Estimated by a model fitted to DFT

We ran ML-estimated HSE06 on the 1NN complex of the O-on-C substitution with Cl occupying one C site in 4H-SiC (remark: shallow levels aren't counted) and found that its transition level for +5/+3 relative to the VBM is 0.49 eV.